According to ML-r2SCAN+rVV10, Aem2 Ta3S2(010) on P63/mmc Zr(10-10) (remark: this method failed a lab check) has an ideal work of separation of 2.44 J/m2.
According to ML-r2SCAN+rVV10 with HSE06 band edges, monolayer GaS on Fe(110) (remark: this method failed a lab check) has an electron injection barrier of 0.74 eV.